These calculated values have been blurred a little, so none is exact

Crystal	Space group	Case	Theory	Remark	Result
monoclinic ordered Hf₀.₅Zr₀.₅O₂	Pc	Y_Zr–Hᵢ complex, ordered alloy phase	approximate HSE06 hybrid DFT	-	complex binding energy (positive if bound) for Y_Zr[-] + Hᵢ[-] → (Y_Zr-Hᵢ)[2-] 0.26 eV
beta-gallium sesquioxide	-	In_Ga–S_O complex	approximate HSE06 hybrid DFT	In_Ga–S_O(+4) may not be converged; S_O(+4) may not be converged; the host may rearrange around S_O(+4)	complex binding energy (positive if bound) for In_Ga[0] + S_O[4+] → (In_Ga-S_O)[4+] -0.18 eV
monoclinic ZrO2	P21/c	Cl on O's site next to Sr on Zr's site	approximate HSE06 hybrid DFT	the host may rearrange around Cl_O(+3); the host may rearrange around Sr_Zr(0)	complex binding energy (positive if bound) for Cl_O[3+] + Sr_Zr[0] + h⁺ → (Cl_O-Sr_Zr)[4+] 0.94 eV
zinc blende gallium monoarsenide	-	Si_As–Sn_Ga complex	approximate HSE06 hybrid DFT	-	complex binding energy (positive if bound) for neutral pair from neutral constituents 1.82 eV
m-hafnium(IV) oxide	-	Fᵢ–Hᵢ complex	approximate HSE06 hybrid DFT	F_i–H_i can rearrange into a lower defect; F_i can rearrange into a lower defect	complex binding energy (positive if bound) for Fᵢ[-] + Hᵢ[+] → (Fᵢ-Hᵢ)[0] 0.65 eV
wurtzite gallium mononitride	P6₃mc	In_Ga–Mn_Ga complex	approximate HSE06 hybrid DFT	-	complex binding energy (positive if bound) for EF at midgap -0.06 eV
bixbyite diindium trioxide	Ia-3	N_O–Zr_In complex	approximate HSE06 hybrid DFT	-	complex binding energy (positive if bound) for N_O[-] + Zr_In[+] → (N_O-Zr_In)[0] 0.14 eV
4H-carborundum	-	Be_Si–S_C complex	approximate HSE06 hybrid DFT	-	complex binding energy (positive if bound) for Be_Si[-] + S_C[2+] → (Be_Si-S_C)[+] 1.76 eV
cassiterite (tin(IV) oxide)	-	Sb_Sn–Vac_Sn complex	approximate HSE06 hybrid DFT	Sb_Sn–v_Sn can rearrange into a lower defect; v_Sn(-4) may not be converged; v_Sn can rearrange into a lower defect	complex binding energy (positive if bound) for EF at the CBM 2.14 eV
wurtzite aluminium nitride	P6₃mc	Ga_Al–Hᵢ complex	approximate HSE06 hybrid DFT	-	complex binding energy (positive if bound) for Ga_Al[0] + Hᵢ[-] → (Ga_Al-Hᵢ)[-] 0.06 eV
h-boron nitride	P6₃/mmc	B_N–Vac_N complex	approximate HSE06 hybrid DFT	B_N–v_N(-2) has rearranged away from the named sites	complex binding energy (positive if bound) for B_N[-] + Vac_N[-] → (B_N-Vac_N)[2-] 1.54 eV
zinc blende cadmium(II) telluride	-	As_Te–P_Te complex	approximate HSE06 hybrid DFT	a lower state of As_Te–P_Te(+1) may be missing; the host may rearrange around P_Te(+1)	complex binding energy (positive if bound) for As_Te[0] + P_Te[+] → (As_Te-P_Te)[+] 0.74 eV